Values estimated by a neural network for known or invented materials:

With ML-r²SCAN with HSE06 band edges, we obtain for Nb3Te on Ga2AsP(110) (remark: this method failed a lab check) a φ<sub>Bn</sub> of 1.06 eV.

Calculations on Ni2In3 on Ga2AsSb(110) with ML-r²SCAN with HSE06 band edges (remark: this method failed a lab check) yield a φ<sub>Bn</sub> of 0.19 eV.

Calculations on Ta<sub>5</sub>B<sub>6</sub> in contact with AlN(10-10) with ML-r²SCAN with HSE06 band edges (remark: this method failed a lab check) yield a φ<sub>Bn</sub> of 2.61 eV.

With ML-r²SCAN with HSE06 band edges, we obtain for NiSi<sub>2</sub> in contact with α-Ga<sub>2</sub>O<sub>3</sub>(11-20) (remark: this method failed a lab check) a φ<sub>Bn</sub> of 0.25 eV.

Calculations on LaS in contact with N-terminated diamond(001) with ML-r²SCAN with HSE06 band edges (remark: this method failed a lab check) yield a φ<sub>Bn</sub> of 3.35 eV.

Calculations on Ti<sub>3</sub>Pd<sub>5</sub> in contact with AlN(000-1) with ML-r²SCAN with HSE06 band edges (remark: this method failed a lab check) yield a φ<sub>Bn</sub> of 2.46 eV.

Calculations on Ta5B6 on Ga2AsSb(110) with ML-r²SCAN with HSE06 band edges (remark: this method failed a lab check) yield a φ<sub>Bn</sub> of 0.02 eV.

With ML-r²SCAN with HSE06 band edges, we obtain for ZrNi<sub>2</sub>Si<sub>2</sub> in contact with O-terminated diamond(110) (remark: this method failed a lab check) a φ<sub>Bn</sub> of 3.17 eV.

Calculations on Hf2Ga3 on AlGaAs2(001) with ML-r²SCAN with HSE06 band edges (remark: this method failed a lab check) yield a φ<sub>Bn</sub> of 0.85 eV.

Calculations on ZrOs<sub>2</sub> in contact with α-Ga<sub>2</sub>O<sub>3</sub>(0001) with ML-r²SCAN with HSE06 band edges (remark: this method failed a lab check) yield a φ<sub>Bn</sub> of 0.31 eV.

With ML-r²SCAN with HSE06 band edges, we obtain for Ti<sub>2</sub>N in contact with Ge(001) (remark: this method failed a lab check) a φ<sub>Bn</sub> of 0.54 eV.

With ML-r²SCAN with HSE06 band edges, we obtain for Ni3Ge on AlSb(001) (remark: this method failed a lab check) a φ<sub>Bn</sub> of 0.96 eV.